A fitted model's guesses for possibly hypothetical materials (not simulated directly).

ML-DFT (r2SCAN) run on Mo11Ni5 (P4/mmm, #123) finished: plasma frequency = 3.8 eV
ML-DFT (r2SCAN) run on Y4CNSe2 (P2/m) finished: plasma frequency = 3.6 eV
ML-DFT (r2SCAN) run on La2Pd17 (R-3m, #166) finished: plasma frequency = 2.8 eV
ML-DFT (r2SCAN) run on Sc8CoAl3 (P63mc) finished: plasma frequency = 0.9 eV
ML-DFT (r2SCAN) run on GaNi4Pr (P6/mmm, #191) finished: plasma frequency = 3.6 eV
ML-DFT (r2SCAN) run on Ag8Ba3Ti3 (C2/m, #12) finished: plasma frequency = 1.9 eV
ML-DFT (r2SCAN) run on As4Ca3Ni2Zn2 (R3, #146) finished: plasma frequency = 2.5 eV
ML-DFT (r2SCAN) run on Cu3Pd12Sn (P4/mmm, #123) finished: plasma frequency = 4.6 eV
ML-DFT (r2SCAN) run on Ni3Os2 (Cmcm, #63) finished: plasma frequency = 4.0 eV
ML-DFT (r2SCAN) run on GaSi5 (R-3m) finished: plasma frequency = 3.3 eV
ML-DFT (r2SCAN) run on IrB (Cmcm) finished: plasma frequency = 3.7 eV
ML-DFT (r2SCAN) run on W3Zr (Cmcm, #63) finished: plasma frequency = 5.6 eV
ML-r2SCAN+rVV10 run on Ag2BaBi2Sr (Pnnm, #58) finished: plasma frequency = 0.5 eV
ML-DFT (r2SCAN) run on Zr3Ru4In (Cm) finished: plasma frequency = 3.3 eV
ML-DFT (r2SCAN) run on CuHf6In2Pd4Ti2 (R3m, #160) finished: plasma frequency = 2.1 eV
ML-DFT (r2SCAN) run on Al8BaPd8Ti7 (C222_1, #20) finished: plasma frequency = 1.7 eV